Surrogate-model predictions

Within estimated r²SCAN+rVV10, BaNiF6(10-10) with an Ag2BaSnS4(001) overlayer is found to have a work of separation per unit area of 0.83 J/m².
Bi2Sn2O7(110) with an Au2O3(010) overlayer was studied in estimated r²SCAN+rVV10, where its work of separation per unit area equals 1.37 J/m².
Y(0001)/Ta-terminated Ta2N(0001) (ε-Fe2N type) was studied in estimated r²SCAN+rVV10 (remark: this method has passed no lab check, and failed one on pairs that react), where its interface separation energy equals 3.6 J/m².
CuScO2(11-20) with a TeO3(01-12) overlayer was studied in estimated r²SCAN+rVV10, where its work of separation per unit area equals 1.99 J/m².
Within estimated r²SCAN+rVV10, NbP(001) with a LaSn3(100) overlayer is found to have a work of separation per unit area of 3.45 J/m².
Within estimated r²SCAN+rVV10, Pt5Se4(001) with a LaRh2(111) overlayer is found to have a work of separation per unit area of 2.29 J/m².
Within estimated r²SCAN+rVV10, TiNiSn(110) with a RbGeI3(110) overlayer is found to have a work of separation per unit area of 1.37 J/m².
P42/mnm MoO2(100) on P63/mmc Pt2Si3(0001) was studied in estimated r²SCAN+rVV10, where its work of separation per unit area equals 1.59 J/m².
P63/mmc MnSb(10-10) on P-4m2 AlGaAs2(100) [zincblende (110)] was studied in estimated r²SCAN+rVV10 (remark: this method failed a lab check: work of separation), where its work of separation per unit area equals 1.46 J/m².
Within estimated r²SCAN+rVV10, NiB(111) with an Al(110) overlayer is found to have a work of separation per unit area of 2.27 J/m².
Pm-3m NbIr3(110) on Pm-3m SrTl(100) was studied in estimated r²SCAN+rVV10, where its work of separation per unit area equals 3.28 J/m².
Within estimated r²SCAN+rVV10, Mo3Si(100) with an AlB2(0001) overlayer is found to have a work of separation per unit area of 3.7 J/m².